Estimates, from a fitted model

# ML-estimated band gap [eV]; ML-estimated elastic modulus [GPa]; ML-estimated bulk modulus [GPa]; ML-estimated modulus of rigidity [GPa]
Ag3Ho2CsS5 | 2.4 64 53 25.0
KAl0.12In0.88S2 | 3.1 32.1 27 12.4
Lu0.42Dy0.58VO4 | 3.6 141 140 53
InKS2O6 | 4.8 37.3 27 15.0
NaSb0.95Bi0.05Te2 | 0.47 34.8 26 13.8
B0.3C0.7N | 4.6 106 60 42.8
Gd0.8La0.2OCl (P4/nmm) | 5.6 106 90 42.2
Na3CuSe4Si | 2.4 36.0 33 13.9
TbTa0.5Nb0.5O4 | 4.4 183 170 73
ScAs0.3Nb0.7O4 | 4.3 183 190 68
Co0.8Fe0.2S0.89 | 0.51 143 110 54
ErNb(PbO3)2 | 3.1 127 100 50
Au10Er2Sb4S13 | 1.6 39.5 44 15.1
Se0.94S0.06 | 1.9 24.4 15 9.3
Fe0.85Al0.15I2 | 3.2 21.7 17 8.3
FeSb1.9P0.1 | 0.05 176 90 75
Tl2Sn0.25Ge0.75As2Se6 (P-3) | 1.2 27.3 23 10.7
InTl2TbSe4 | 1.5 45.3 32 18.2
Zn0.91Co0.09S (P6_3mc) | 3.2 85 76 31.8
MoS0.1Se1.9 | 1.5 83 47 34.3
Sr1.36Eu0.64GeSe4 | 2.0 46.3 38 18.0
Pr2In2SiO8 | 4.2 145 140 55
WSm2O6 | 3.8 168 140 65
Tm2BaS4 | 2.9 87 67 35.1
Pb1.4Sn1.6O4 (Pbam) | 2.5 108 73 44.6
NaSmGa3InSe8 | 2.3 45.6 36 17.4
Ag1.88Rb0.12CrO4 | 1.7 38.0 49 14.6
Cs4CuSb2Br12 (C2/m) | 1.2 17.7 14 6.9
Na2SiMoO6 | 3.6 84 55 33.0
Cl6LiRb2Y | 7.2 28.7 22 11.5
Zn0.3Cd0.7S (P63mc) | 2.7 57 64 20.9
Al4SnO4 (P63mc) | 2.4 130 100 52